AgMn3 (Pm-3m), manganese hopping between interstitial positions, path: the easiest
functional: ML-r2SCAN on a learned potential's paths
migration barrier: 0.40 eV